Machine-learning estimates, not calculations

Pm-3n V3Sb(100) on Pnma SrCO3(101) by ML-r²SCAN+rVV10 (remark: this method failed a lab check: work of separation) => W_sep 1 J/m2
ZrRh3 (111)/La10Si8O3 (10-10) stack by ML-r²SCAN+rVV10 => W_sep 3.3 J/m2
BeSiN2 (100)/SiS2 (100) stack by ML-r²SCAN+rVV10 => W_sep 0.4 J/m2
P63/mmc Pt2Si3(10-10) on R-3m CaUO4(01-12) by ML-r²SCAN+rVV10 (remark: this method failed a lab check: work of separation) => W_sep 2.1 J/m2